Estimates, from a fitted model

Columns: ML-estimated Debye temperature [kelvins]; ML-estimated formation energy [eV/atom]
Al6C3Fe3N5 644 -0.68
Co2Sn9Sr 227 -0.23
AgSmSn 264 -0.62
LuRhBi 191 -0.79
NdSr0.86Ba0.14NiO4 (I4/mmm) 402 -2.69
MnLi0.75Na0.25O4 332 -1.40
CaGd2Nb2O9 443 -3.41
Mn0.93Ti0.07 450 -0.09
NaMg4BN4 543 -0.94
BF9O3Pb6 183 -2.20
NaP2Pd2 271 -0.55
Ca3.16Pt10.84As7 210 -0.65
PbO2.052S0.108H0.32 209 -1.16
C2RuGd (Amm2) 406 -0.31
cubic SSbTi (P2_13, #198) 374 -0.96
As2Mg2Sr 346 -1.08
Ge5La2Re3 287 -0.49
SZn2Zr4 310 -0.75
Nb3Au0.57S0.43 296 -0.34
CePd2Sn 197 -0.87
NiBi2.3P0.7 147 -0.11
La2.5Er0.5Al 165 -0.30
CaGe2Pt2 195 -0.79
SmZrNb 194 -0.04